β-Al1.25Ga0.75O3/β-Al1.25In0.25Ga0.5O3 on β-Al0.75Ga1.25O3(−201); an ML model of a dielectric-dependent hybrid+SOC (remark: this method failed a lab check); valence band offset (β-Al1.25Ga0.75O3 relative to β-Al1.25In0.25Ga0.5O3) -0.2 eV
CuZn14CdO16 [P4/mmm]; ML-HSE06 hybrid DFT; optical permittivity ε_opt 4.4